ML estimates:

* orthorhombic dicalcium germanide: ML-r2SCAN α_e 15.9 Å³ per formula unit
* Y2TmLu2ScSe3O6 [R-3, No. 148]: ML-r2SCAN Poisson ratio 0.286